{"formula": "tetragonal Cd2 O8 Pd3", "sg": "I-42d", "xc": "ML-DFT (r2SCAN)", "hole Frohlich coupling": 1.93}
{"formula": "Ca4TeSe2S", "sg": "P21/c", "xc": "ML-r²SCAN+rVV10 and r²SCAN", "hole Frohlich coupling": 1.52}
{"formula": "trigonal Al1 Ba3 Na3 Sb4", "sg": "P-3m1", "xc": "ML-r²SCAN+rVV10 and r²SCAN", "hole Frohlich coupling": 1.10}
{"formula": "PdF2-type ZnF2", "xc": "ML-DFT (r2SCAN)", "hole Frohlich coupling": 8.5}
{"formula": "CuSnCN", "sg": "P63mc", "xc": "ML-DFT (r2SCAN)", "hole Frohlich coupling": 0.72}
{"formula": "rhombohedral Pr1 Rb1 S2", "sg": "R-3m", "xc": "ML-r²SCAN+rVV10 and r²SCAN", "hole Frohlich coupling": 2.62}
{"formula": "rhombohedral Al1 Bi3 S6", "sg": "R3m", "xc": "ML-r²SCAN+rVV10 and r²SCAN", "hole Frohlich coupling": 1.75}
{"formula": "tetragonal Ba3 O25 P6 Sn6 Te5", "sg": "I4/mcm", "xc": "ML-DFT (r2SCAN)", "hole Frohlich coupling": 5.0}